Surrogate-model predictions

{"compound": "α-Al2O3", "space_group": "R-3c", "system": "F on O's site next to interstitial O", "method": "ML-estimated HSE06 hybrid DFT", "remark": "shallow levels aren't counted", "E(+2/+1) - E_VBM [eV]": 0.74}
{"compound": "baddeleyite-type HfO₂", "system": "Sn_Hf–Hᵢ pair", "method": "estimated HSE06 hybrid DFT", "remark": "shallow levels aren't counted", "E(-1/-3) - E_VBM [eV]": 4.81}
{"compound": "4H-SiC", "space_group": "P63mc", "system": "In on C's site next to Mo on Si's site", "method": "ML-predicted HSE06 hybrid DFT", "remark": "shallow levels aren't counted", "E(0/-1) - E_VBM [eV]": 2.3}
{"compound": "wurtzite GaN", "space_group": "P6₃mc, #186", "system": "Gaᵢ–Mnᵢ pair", "method": "surrogate HSE06 hybrid DFT", "remark": "shallow levels aren't counted", "E(+2/+1) - E_VBM [eV]": 2.03}
{"compound": "wurtzite AlN", "system": "C_Al–Se_N pair", "method": "ML-estimated HSE06 hybrid DFT", "remark": "shallow levels aren't counted", "E(-1/-2) - E_VBM [eV]": 4.42}
{"compound": "monoclinic ZrO₂", "space_group": "P2₁/c, #14", "system": "Sc_Zr–Kᵢ pair", "method": "ML-estimated HSE06 hybrid DFT", "remark": "shallow levels aren't counted", "E(+1/0) - E_VBM [eV]": 0.42}
{"compound": "alpha-quartz SiO₂", "system": "B_Si–Crᵢ pair", "method": "ML-HSE06 hybrid DFT", "remark": "shallow levels aren't counted", "E(+1/0) - E_VBM [eV]": 4.25}
{"compound": "diamond cubic Si", "space_group": "Fd3̄m, #227", "system": "Coᵢ–Naᵢ pair", "method": "ML-HSE06 hybrid DFT", "remark": "shallow levels aren't counted", "E(+2/+1) - E_VBM [eV]": 0.71}